Estimates, from a fitted model

props['Co0.16Ru0.84O2']['ML-estimated energy gap'] = '0.19 electron-volts'
MnSiCl3 exhibits an ML-estimated band-gap energy of 3.8 electron volts.
Recall that the ML-estimated bandgap of Cs2Pt3O4 is 1.7 eV.
Here we consider Cu2ZnGeSe1.2S2.8, which has an ML-estimated fundamental band gap of 2.00 eV.
ML-estimated bulk modulus of BaGa2C2S8 is 21.0 GPa at RT.
The ML-estimated Poisson's ratio σ of Ga0.92In0.08Sb is 0.25.
For cesium hexafluorostannate(IV) (Cs2SnF6), the room-temperature ML-estimated highest phonon frequency is 569 cm-1.
Quick answer: BaTbCuS3 has a room-temperature ML-estimated Debye temperature of 287 K.
As a reference point, CdAg3Sb3Se4S3 has an ML-estimated modulus of compression of 36.8 gigapascals.
The ML-estimated atomic volume Ω of Mn2Cr4Si5O18 (Cccm, orthorhombic) is 10.4 Å^3 (room temperature).
Properties of Ge0.84Si0.16O2
ML-estimated formation enthalpy: -2.18 eV/at.
The ML-estimated dielectric constant ε_∞ of BBrF6 at room temperature is 2.1.
The ML-estimated shear modulus G of Ba0.92Ni4Sb4.8Sn7.2 is 40.8 gigapascals.
Slide 4: Ba2BeWO6 at a glance
ML-estimated highest Raman-active frequency: 862 cm⁻¹
Properties of Cd0.9La0.1 (P6_3/mmc, hexagonal)
ML-estimated highest optical mode frequency: 19 meV
The room-temperature ML-estimated band gap in Hg3IBrO2 is 2.68 eV.